Estimates, from a fitted model

compound | ML-estimated energy gap [eV]
Sn6H2O13: 3.70
YSb1.8Bi0.2O4Cl: 2.38
GeSmAgTe3: 0.72
CaNdCuSe3: 1.95
In0.9Ga0.1As: 0.48
Zn5.4GaSn0.6O8: 3.00
BeSn0.6Si0.4N2: 3.79
Eu0.02Tm0.98FeO3: 2.07
CuNb2PS10: 1.49
In2Cu3As4S16: 1.60
Pb0.3Ba0.7F2: 6.10
Cs2Si0.5Sn0.5Sb2: 0.99
Sr2Nb0.16Ta0.84N3: 2.55
AgAuBr4: 1.27
BiSCl0.2I0.8: 1.57
F-43m ZnSe0.9O0.1: 2.36
EuCu2GeO0.32S3.68: 2.21
Cs2SnHgTe4: 1.11
Zr0.97Sn0.03S2: 1.78
Yb0.1Y1.9O3: 5.66
DyRbMgS3: 3.64
OSe: 3.07
Bi0.75Sb0.25I3: 1.75
Pb0.6Sr0.4S: 1.82
Pnnm As2Ru0.3Pb0.7: 0.31
Li0.25K0.75NbZnO4: 4.09
Be0.27Zn0.73Se: 3.25
Nd3Ga0.99Al0.01O6: 4.98
Ca2HgN2: 1.42
SnPtSeS3: 1.28
NaLuMgMnO5: 2.25
GdMgPO: 2.27